Ibam SiS2(010) on I-43m Li3NbO4(100)
functional: ML-r²SCAN+rVV10 with HSE06 band edges
band offset VBM(SiS2) − VBM(Li3NbO4): 0.23 eV

Ti4SrBa3O12 (I4mm), vanadium dopant on a Ti site
functional: an ML model of the study of a defect (r²SCAN, against HSE06's band edges, with one trapped carrier's self-interaction removed)
remark: further charges may be stable
mid-gap defect formation energy in the most favourable chemical-potential limit: -0.21 eV

beta-beryllium oxide, Fe dopant on a Be site
functional: ML-DFT-HSE06
remark: further charges may be stable
trap level Et − Ev (+/0): 3.32 eV

Zn4Co3P8Ru (P63/mmc)
functional: ML-DFT-HSE06
predicted band gap: 0.00 eV

Ga5Ni2Sc5 (C2/m)
functional: ML-DFT-r2SCAN
heat of formation: -0.63 eV atom⁻¹

AlV6GeAu (Pm-3)
functional: ML-DFT-r2SCAN
Drude plasma frequency: 2.03 eV

face-centered cubic Pt(111) deposited on orthorhombic ScAlN2(010) [wurtzite (10-10)]
functional: ML-r²SCAN+rVV10
remark: this method failed a lab check
interface separation energy: 2.87 J/m^2

tetragonal Ti5Si4(001) deposited on hexagonal MoSe2(0001)
functional: ML-r²SCAN+rVV10
remark: this method failed a lab check
interface separation energy: 1.09 J/m^2

AuBi on top of a-Al2O3
functional: ML-DFT-r2SCAN
remark: a learned potential made the glass; this method failed a lab check
eWF: 4.26 eV

indium (I4/mmm), Sb as a dilute alloying solute
functional: ML-DFT-r2SCAN
enthalpy of dissolution of the solute from its elemental form: 0.38 eV

C4H6Cl2N2OV (P-1)
functional: ML-r²SCAN+rVV10
mh*: 21.5 m_e

SnGe2I6 (Fdd2)
functional: ML-r²SCAN+rVV10
heat of formation: -0.36 eV atom⁻¹

TiCrO5 (Cc)
functional: ML-DFT-r2SCAN
effective mass of electrons: 2.42 m_e

a-Nb-Ta-Ti-O (cation ratio Nb:Ta:Ti = 43:42:15)
functional: ML-r²SCAN+rVV10
remark: a learned potential made the glass
per-atom formation energy: -2.97 eV atom⁻¹

BeHg3Se4 (P-43m)
functional: ML-r²SCAN+rVV10
isotopically pure average lattice thermal conductivity at 300 K (r2SCAN, BTE): 0.58 W m-1 K-1

NaAuO2 (R-3m)
functional: ML-DFT-HSE06
predicted band gap: 2.96 eV